Calculated results with some random noise added

At the approximate hybrid DFT (HSE06) level, a vanadium dopant on a Si site complexed with a Be dopant on a Si site in 4H-silicon carbide (space group P6₃mc) shows a (−/2−) thermodynamic transition level above the valence band edge of 1.97 eV.
At the approximate r2SCAN level, the 0 state of Pd(i) in α-Al2O3 shows a migration barrier (within the (0 0 1) plane) of 1.58 eV.
According to approximate HSE06, substitutional Y on the Hf site with a single N atom replacing O as its nearest neighbour in polar orthorhombic HfO2 has a +2/+1 level below the conduction band minimum of 4.17 eV.